Properties predicted by machine learning for known or invented materials

[ML-r2SCAN+rVV10 with HSE06 band edges] film of trigonal La2O2Se(0001) on tetragonal BaTiO3(100): valence-band offset (La2O2Se minus BaTiO3) = 1.45 eV
[ML-r2SCAN+rVV10 with HSE06 band edges] film of orthorhombic perovskite BaTiO3(010) on Th3P4-type Th3Sb4(110): valence-band offset (BaTiO3 minus Th3Sb4) = -3.28 eV
[ML-r2SCAN+rVV10 with HSE06 band edges] Pnma GdScO3(100) on Pmc21 InGaN2(100) [wurtzite (11-20)] (remark: 4f levels left out): valence-band offset (GdScO3 minus InGaN2) = -1.86 eV
[ML-r2SCAN+rVV10 with HSE06 band edges] film of trigonal InSiTe3(0001) on rhombohedral RbErO2(0001) (remark: 4f levels left out): valence-band offset (InSiTe3 minus RbErO2) = -0.20 eV
[ML-r2SCAN+rVV10 with HSE06 band edges] film of cubic PbTe(110) on cubic CsH(110), lattice match 2: valence-band offset (PbTe minus CsH) = 1.24 eV
[ML-r2SCAN+rVV10 with HSE06 band edges] film of anti-K2NiF4-type Ca4P2O(110) on tetragonal AlGaAs2(112) [zincblende (110)]: valence-band offset (Ca4P2O minus AlGaAs2) = 0.41 eV
[ML-r2SCAN+rVV10 with HSE06 band edges] film of orthorhombic GeAsSe(001) on orthorhombic SrV2O6(100): valence-band offset (GeAsSe minus SrV2O6) = 3.31 eV
[ML-r2SCAN+rVV10 with HSE06 band edges] Fm-3m Cs2ZrCl6(100) on Fm-3m LiI(111): valence-band offset (Cs2ZrCl6 minus LiI) = -1.89 eV
[ML-r2SCAN+rVV10 with HSE06 band edges] film of tetragonal WO3(001) on hexagonal YSF(10-10): valence-band offset (WO3 minus YSF) = -1.73 eV
[ML-r2SCAN+rVV10 with HSE06 band edges] Fd-3m Lu2Ti2O7(110) on P3121 Te(10-10): valence-band offset (Lu2Ti2O7 minus Te) = -2.65 eV
[ML-r2SCAN+rVV10 with HSE06 band edges] film of cubic InAs(110) on cubic AlP(100), lattice match 2: valence-band offset (InAs minus AlP) = 0.94 eV
[ML-r2SCAN+rVV10 with HSE06 band edges] Fm-3m YN(100) on Cmcm BaZnOS(010): valence-band offset (YN minus BaZnOS) = 2.23 eV
[ML-r2SCAN+rVV10 with HSE06 band edges] film of rhombohedral YOF(0001) on trigonal SnS2(0001): valence-band offset (YOF minus SnS2) = 0.05 eV
[ML-r2SCAN+rVV10 with HSE06 band edges] Fm-3m PbTe(100) on F-43m BP(110): valence-band offset (PbTe minus BP) = 0.15 eV
[ML-r2SCAN+rVV10 with HSE06 band edges] film of cubic HfPdSn(100) on SiO2(101) (P41212): valence-band offset (HfPdSn minus SiO2) = 4.43 eV
[ML-r2SCAN+rVV10 with HSE06 band edges] R-3m Bi2GeTe4(0001) on Pm-3m CsPbBr3(100): valence-band offset (Bi2GeTe4 minus CsPbBr3) = -0.38 eV
[ML-r2SCAN+rVV10 with HSE06 band edges] film of rhombohedral Ba3Nb2O8(01-12) on cubic CdSe(110): valence-band offset (Ba3Nb2O8 minus CdSe) = -1.94 eV
[ML-r2SCAN+rVV10 with HSE06 band edges] film of cubic ZnSe(100) on orthorhombic La2TiO5(100), lattice match 2: valence-band offset (ZnSe minus La2TiO5) = 2.24 eV
[ML-r2SCAN+rVV10 with HSE06 band edges] film of trirutile ZnSb2O6(100) on rhombohedral MgCN2(01-12): valence-band offset (ZnSb2O6 minus MgCN2) = -1.81 eV
[ML-r2SCAN+rVV10 with HSE06 band edges] film of cubic Li2S(110) on monoclinic Te2O5(10-1), lattice match 3: valence-band offset (Li2S minus Te2O5) = 1.78 eV
[ML-r2SCAN+rVV10 with HSE06 band edges] C2/m SrBi2O4(100) on P4mm BaTiO3(100): valence-band offset (SrBi2O4 minus BaTiO3) = 0.61 eV
[ML-r2SCAN+rVV10 with HSE06 band edges] P4/nmm SnO(001) on P63mc AlN(10-10): valence-band offset (SnO minus AlN) = 2.09 eV
[ML-r2SCAN+rVV10 with HSE06 band edges] film of cubic LiBr(100) on cubic AlP(110): valence-band offset (LiBr minus AlP) = -2.00 eV
[ML-r2SCAN+rVV10 with HSE06 band edges] P4mm BaTiO3(100) on P3121 BaZnO2(10-10): valence-band offset (BaTiO3 minus BaZnO2) = -0.22 eV
[ML-r2SCAN+rVV10 with HSE06 band edges] film of trigonal BaMg2P2(10-11) on cubic PbF2(111): valence-band offset (BaMg2P2 minus PbF2) = 3.44 eV
[ML-r2SCAN+rVV10 with HSE06 band edges] P42/mmc PtS(110) on F-43m GaSb(110): valence-band offset (PtS minus GaSb) = -0.70 eV
[ML-r2SCAN+rVV10 with HSE06 band edges] film of trigonal BaZnO2(10-12) on cubic Ge(110), lattice match 2: valence-band offset (BaZnO2 minus Ge) = -2.87 eV
[ML-r2SCAN+rVV10 with HSE06 band edges] film of cubic ZnSe(110) on NaCl-type TbN(100) (remark: 4f levels left out): valence-band offset (ZnSe minus TbN) = -0.62 eV
[ML-r2SCAN+rVV10 with HSE06 band edges] film of tetragonal SrHCl(001) on tetragonal Ba3SiO5(001): valence-band offset (SrHCl minus Ba3SiO5) = -2.11 eV
[ML-r2SCAN+rVV10 with HSE06 band edges] film of cubic SrO(100) on wolframite-type InNbO4(110): valence-band offset (SrO minus InNbO4) = 1.23 eV
[ML-r2SCAN+rVV10 with HSE06 band edges] film of cubic CdTe(111)B on monoclinic V2O5(001): valence-band offset (CdTe minus V2O5) = 2.44 eV
[ML-r2SCAN+rVV10 with HSE06 band edges] Fm-3m CaF2(111) on P63mc CdSe(0001)A: valence-band offset (CaF2 minus CdSe) = -4.28 eV